Machine-learning estimates, not calculations

ML-r²SCAN+rVV10 predicts that Al (100) deposited on CdF₂ (111) (remark: this method failed a lab check: work of separation) has a work of separation of 0.85 J/m².
ML-r²SCAN+rVV10 gives NiAl (110) deposited on GaN (11−20) (wurtzite structure) (remark: this method failed its lab check) a work of separation of 1.63 J/m².
ML-r²SCAN+rVV10 predicts that Bi₂Al₄O₉ (010) deposited on Bi₂In₄S₉ (001) has a work of separation of 0.4 J/m².
ML-r²SCAN+rVV10 predicts that Tl (0001) deposited on Ca₂Pt₃O₈ (0001) (remark: this method failed a lab check: work of separation) has a work of separation of 1.08 J/m².